Surrogate-model predictions (not first-principles results):

At the ML-r²SCAN+rVV10 level, CsOsCl6 (space group R-3m) shows a predicted minimum direct band gap of 1.2 eV. At the ML-r²SCAN+rVV10 level, Ag$_2$KAlSb$_2$ (space group P$\bar{6}$2c, no. 190) shows a predicted minimum direct band gap of 0.5 eV. According to ML-r²SCAN+rVV10, Ca8Sb5Br (space group I-4) has a predicted minimum direct band gap of 1.5 eV. At the ML-r²SCAN+rVV10 level, RbMnAsS$_4$ (space group Pnma, no. 62) shows a predicted minimum direct band gap of 1.6 eV.